# ML estimates for possibly hypothetical materials (not calculations)

[ML-r²SCAN] ordered MgTe₀.₅Se₀.₅ (Cmme, No. 67): electron effective mass = 0.246 m_0
[ML-r2SCAN+U] Mn₃TeO₈ (P2, No. 3): electron effective mass = 2.24 m_0
[ML-r2SCAN+rVV10] MgRuCl₆ (P-31m, No. 162): electron effective mass = 13.1 m_0
[ML-r2SCAN+rVV10] TlNdP₂S₇ (P2₁/c, No. 14): electron effective mass = 2.42 m_0
[ML-r²SCAN] Sr₃Al₂O₅Br₂ (P2₁2₁2₁, No. 19): electron effective mass = 0.40 m_0
[ML-r2SCAN+U] Mn₂GaTaO₆ (R3, No. 146): electron effective mass = 1.50 m_0
[ML-r²SCAN] AgPbF4 (I4/mcm): electron effective mass = 4.6 m_0
[ML-r2SCAN+rVV10] ordered K₀.₉Rb₀.₆Na₀.₅ZrTe₃ (P1, No. 1): electron effective mass = 2.13 m_0
[ML-r²SCAN] Ag₂P₇ (C2/m, No. 12): electron effective mass = 0.62 m_0
[ML-r2SCAN+rVV10] RbYTe₂ (R-3m, No. 166): electron effective mass = 0.50 m_0
[ML-r2SCAN+U] MgSc3O(PO4)3 (Ibam): electron effective mass = 4.9 m_0
[ML-r²SCAN] Ga₃Si₃Ag₆P₁₂Pb₄ (I-43m, No. 217): electron effective mass = 0.35 m_0
[ML-r²SCAN] ZnAs₂ (Pca2₁, No. 29): electron effective mass = 0.34 m_0
[ML-r²SCAN] CsSiIO₆ (P312, No. 149): electron effective mass = 0.77 m_0
[ML-r²SCAN] Sr₄ReN₅ (I4, No. 79): electron effective mass = 1.75 m_0
[ML-r2SCAN+rVV10, without spin-orbit coupling, over all directions] Mg₄VS₅ (I4/m, No. 87): electron effective mass = 1.31 m_0